All values below are estimates from a machine-learned model of what the named method would give, not calculations or measurements. Some random noise has been added.

In the surrogate HSE06 description of a single N atom replacing O directly beside an extra Sc atom between lattice sites in In2O3, the binding energy (neutral pair relative to its separate neutral parts, positive if bound) is 3.4 eV.
The surrogate HSE06 binding energy (cost of moving the two defects far apart, all species neutral) for a complex of Au on the Mg sublattice and one O atom in an interstitial position at nearest-neighbour separation in MgO (Fm-3m) is 0.8 eV.
According to surrogate HSE06, the binding energy (cost of moving the two defects far apart, all species neutral) for the Br-on-O substitution directly beside one Li atom in place of a host La atom in La2O3 (P-3m1) equals 5.0 eV.
In the surrogate HSE06 description of an empty Ti lattice site and Ta at a site normally held by Ti side by side in rutile TiO2, the neutral binding energy (referenced to the two isolated neutral defects, positive if pairing is favoured) is 3.14 eV.
If you need the defect-defect binding energy for C substituting for O next to an interstitial Hf atom in monoclinic HfO2 (remark: all defects neutral), surrogate HSE06 gives 6.10 eV.
In the surrogate HSE06 description of a single Sn atom replacing Zn paired with the S vacancy at nearest-neighbour distance in ZnS (F-43m), the binding energy (separated minus paired, all defects neutral) is 2.6 eV.
The pair binding energy that surrogate HSE06 assigns to a defect pair in cubic BN with the Ta_i defect next to Bi on the N sublattice (remark: all defects neutral) is 1.0 eV.
We report the surrogate HSE06 binding energy (cost of moving the two defects far apart, all species neutral) for the Zr_i defect adjacent to Ta at an interstitial site in rhombohedral LaAlO3 as about 1.99 eV.
Question: For an extra C atom between lattice sites paired with an extra C atom between lattice sites at nearest-neighbour distance in MgO (Fm-3m), what is the defect binding energy (pair and separate parts all uncharged, positive means bound) in surrogate HSE06? Answer: 3.6 eV.
With surrogate HSE06, the defect binding energy (pair and separate parts all uncharged, positive means bound) for a single O atom replacing Mo and the Ag adatom on neighbouring sites in monolayer MoTe2 is about 1.8 eV.
